Surrogate-model predictions

Within ML-r2SCAN+rVV10, bcc tungsten (100)/hexagonal technetium (10-10) is found to have a work of separation W_sep of 5.6 J m-2.

Within ML-r2SCAN+rVV10, rhombohedral thallium bismuth telluride (0001)/rhombohedral RbDyS2 (0001) is found to have a work of separation W_sep of 0.5 J m-2.

monoclinic magnesium tungstate (110)/cubic carbon (110) was studied in ML-r2SCAN+rVV10, where its work of separation W_sep equals 1.2 J m-2.

Within ML-r2SCAN+rVV10, hexagonal Nb4AlC3 (0001)/cubic cadmium telluride (111)B (remark: this method failed a lab check: work of separation) is found to have a work of separation W_sep of 2.6 J m-2.

cubic YZn (110)/C15 YNi2 (111) was studied in ML-r2SCAN+rVV10, where its work of separation W_sep equals 2.6 J m-2.

Within ML-r2SCAN+rVV10, palladium (001) on a tungsten disilicide (110) substrate (remark: this method has passed no lab check, and failed one on pairs that react) is found to have a work of separation W_sep of 4.4 J m-2.

P-3m1 Ag2F(10-10) on Pm-3m ZrRh3(110) was studied in ML-r2SCAN+rVV10, where its work of separation W_sep equals 3.1 J m-2.

Within ML-r2SCAN+rVV10, calcium (001) on a vanadium monoboride (101) substrate (remark: this method has passed no lab check, and failed one on pairs that react) is found to have a work of separation W_sep of 2.2 J m-2.

Within ML-r2SCAN+rVV10, tetragonal chromium dioxide (100)/tetragonal tin (101) is found to have a work of separation W_sep of 1.2 J m-2.

Within ML-r2SCAN+rVV10, Ce(001) on Sr-ended SrHfO3(010) (orthorhombic perovskite structure) (remark: this method failed a lab check: a work of adhesion's change between two substrates) is found to have a work of separation W_sep of 1.3 J m-2.

tetragonal scandium vanadate (100)/cubic ruthenium monosilicide (110) was studied in ML-r2SCAN+rVV10, where its work of separation W_sep equals 0.8 J m-2.

cubic TmAu (100)/L10 NbIr (110) was studied in ML-r2SCAN+rVV10, where its work of separation W_sep equals 3.6 J m-2.